Estimates from a network trained on simulations for real and hypothetical materials (not calculations).

ML-DFT-r2SCAN gives Ga5 In1 La5 [P-6m2, hexagonal] an E-modulus of 75 GPa.
ML-DFT-r2SCAN predicts that Au1 Pt2 Zn5 [I4/mmm, tetragonal] has a transverse speed of sound of 1.71 km/s.
ML-r²SCAN+rVV10 predicts that B1 cerium monotelluride has a vib. free energy (100 K) of 9.4 meV per atom.
ML-DFT-r2SCAN gives Nb1 Pd1 Ta2 [P4/mmm, tetragonal] a cell volume per atom of 17.1 Å³/atom.